# Values estimated by a neural network for real and hypothetical materials

Compound; Symmetry; Case; Theory; Remark; Result
orthorhombic CaSrSi; Pnma; gallium on the silicon site, in the growth that favours it most; ML-r2SCAN with HSE06 band edges; further charges may be stable; formation energy with Fermi level in mid gap 0.48 eV
monoclinic Bi3SbTe6; P2_1/m; calcium interstitial defect; an ML model of the study of a defect (r2SCAN+rVV10, against HSE06's band edges); further charges may be stable; defect's formation energy in mid-gap, under the growth that favours it 1.08 eV
Bi2OS2; P4/nmm; interstitial Ru; an ML model of the study of a defect (r2SCAN+rVV10, against HSE06's band edges); further charges may be stable; defect's formation energy in mid-gap, under the growth that favours it 1.99 eV
La4Ta3NbO16; P4mm; Mg on La's site, in the growth that favours it most; ML-r2SCAN with HSE06 band edges; further charges may be stable; formation energy with Fermi level in mid gap 1.28 eV
tetragonal InZn2AgS4; I-42m; zinc-on-indium antisite defect, in the growth that favours it most; ML-r2SCAN with HSE06 band edges; further charges may be stable; formation energy with Fermi level in mid gap 0.23 eV
monoclinic Bi2AgS3Cl; P2_1/m; lanthanum on the silver site, in the growth that favours it most; ML-r2SCAN+rVV10 with HSE06 band edges; further charges may be stable; formation energy with Fermi level in mid gap 0.83 eV
CaFe2O4-type La2BaO4; -; neodymium on the lanthanum site, in the growth that favours it most; ML-r2SCAN with HSE06 band edges; further charges may be stable; formation energy with Fermi level in mid gap 0.04 eV
orthorhombic magnesium metavanadate; Pbcn; hydrogen on the oxygen site, in the growth that favours it most; ML-r2SCAN with HSE06 band edges; further charges may be stable; formation energy with Fermi level in mid gap 0.51 eV